Crystal  Symmetry  System  Theory  Remark  Formation energy with Fermi level at valence band top (charge +2) [eV]
Zn4TeSe3  P-43m  Te vacancy, in the growth that favours it most  ML-r2SCAN+rVV10 with HSE06 band edges  further charges may be stable  0.2
V2O5  Pmmn  C on O's site, in the growth that favours it most  ML-r2SCAN+rVV10 with HSE06 band edges  further charges may be stable  0.0
BaCaSn  Pnma  Ca vacancy, in the growth that favours it most  ML-r2SCAN with HSE06 band edges  further charges may be stable  2.1
Sr3W2O9  P63/mmc  C_{O} center, under the most favorable growth conditions for the defect  ML-r2SCAN with HSE06 band edges  further charges may be stable  -1.3
BaSiO3  Pm-3m  Si vacancy, in the growth that favours it most  ML-r2SCAN with HSE06 band edges  further charges may be stable  3.3
ZnGaPO  P21  Te_{O} center, under the most favorable growth conditions for the defect  ML-r2SCAN with HSE06 band edges  further charges may be stable  2.2
BaB2S4  Cccm  V_{B} center, under the most favorable growth conditions for the defect  ML-r2SCAN+rVV10 with HSE06 band edges  further charges may be stable  0.8
SiS2  I-42d  Si_{i} center, under the most favorable growth conditions for the defect  ML-r2SCAN with HSE06 band edges  further charges may be stable  -0.6
CaYPTe  R3m  Sb_{Te} center, under the most favorable growth conditions for the defect  ML-r2SCAN+rVV10 with HSE06 band edges  further charges may be stable  1.4
Li5TaO5  C2/m  Ir on Ta's site, in the growth that favours it most  ML-r2SCAN with HSE06 band edges  further charges may be stable  -0.8
Co2ZnGeSe2S2  Pmn21  Ge vacancy, in the growth that favours it most  ML-r2SCAN with HSE06 band edges  further charges may be stable  1.9
Ca2OSe  P-42m  interstitial O, in the growth that favours it most  ML-r2SCAN with HSE06 band edges  further charges may be stable  1.1
CaAlTaO5  C2/c  Mn on Ta's site, in the growth that favours it most  ML-r2SCAN with HSE06 band edges  further charges may be stable  1.0
Zn2CdSe3  Cc  interstitial Se, in the growth that favours it most  ML-r2SCAN+rVV10 with HSE06 band edges  further charges may be stable  1.7
Bi2Te2Se  R-3m  Te_{i} center, under the most favorable growth conditions for the defect  ML-r2SCAN+rVV10 with HSE06 band edges  further charges may be stable  1.5
GaAl3Sb4  P-43m  Ir_{Ga} center, under the most favorable growth conditions for the defect  ML-r2SCAN+rVV10 with HSE06 band edges  further charges may be stable  2.7